Machine-learning estimates for real and hypothetical materials (not first-principles results).

RbSc₆Si₂F₂₇ (P6₃/mmc) by ML-r2SCAN -> K_0 59 GPa